# Output of a DFT surrogate for possibly hypothetical materials

ML-r2SCAN+rVV10 gives GaRhO3 (Cmc21) an elastic shear modulus of 59 GPa.
ML-r2SCAN+rVV10 predicts that GeTeTh (No. 1) has an elastic shear modulus of 46.6 GPa.
ML-DFT (r2SCAN) predicts that Ge2LaMn2 (No. 83) has an elastic shear modulus of 52 GPa.
ML-DFT (r2SCAN) gives FeMg3O8Sc3 (No. 111) an elastic shear modulus of 97 GPa.
ML-r2SCAN+rVV10 predicts that Ba3Ge2Sn (No. 72) has an elastic shear modulus of 14.0 GPa.
ML-DFT (r2SCAN) predicts that V5Re2SiRu5 (P4/mmm) has an elastic shear modulus of 131 GPa.
ML-DFT (r2SCAN) gives AuCCuS2Si2Te3 (No. 115) an elastic shear modulus of 22.1 GPa.
ML-DFT (r2SCAN) predicts that Fe3Ni4Pd8Si (No. 123) has an elastic shear modulus of 74 GPa.
ML-DFT (PBEsol) gives As2Zr5 (No. 63) an elastic shear modulus of 54 GPa.
ML-DFT (r2SCAN) predicts that La2ZrNb3Sn4 (P-4m2) has an elastic shear modulus of 36.9 GPa.
ML-DFT (r2SCAN) predicts that Ba2CuGa7 (No. 99) has an elastic shear modulus of 33.5 GPa.
ML-DFT (r2SCAN) predicts that Li2S (No. 109) has an elastic shear modulus of 26.9 GPa.
ML-DFT (r2SCAN) gives ClLi4O12P3Sr3 (No. 218) an elastic shear modulus of 33.6 GPa.
ML-r2SCAN+rVV10 predicts that Ti3VS3O9 (P21/m) has an elastic shear modulus of 37.2 GPa.
ML-DFT (r2SCAN) predicts that Li17N17W9 (No. 160) has an elastic shear modulus of 126 GPa.
ML-DFT (r2SCAN) predicts that LaCu4Pd2 (Pnma) has an elastic shear modulus of 35.4 GPa.
ML-DFT (r2SCAN) gives Er2Ni2O5 (No. 33) an elastic shear modulus of 63 GPa.
ML-r2SCAN+U predicts that Al2InO6Ti (No. 155) has an elastic shear modulus of 94 GPa.
ML-DFT (r2SCAN) gives Rb4BaMg2Te9 (P3) an elastic shear modulus of 7.2 GPa.
ML-r2SCAN+U+rVV10 predicts that Mg3PtO4 (Pmm2) has an elastic shear modulus of 86 GPa.
ML-r2SCAN+rVV10 predicts that Ba3Bi4Ca2InMgSb (No. 2) has an elastic shear modulus of 18.9 GPa.
ML-DFT (r2SCAN) gives LiGeSeS (C2/m) an elastic shear modulus of 12.7 GPa.
ML-r2SCAN+rVV10 predicts that S6SbSc10Ta (No. 10) has an elastic shear modulus of 52 GPa.
ML-r2SCAN+U gives BGaMn2O5 (No. 55) an elastic shear modulus of 62 GPa.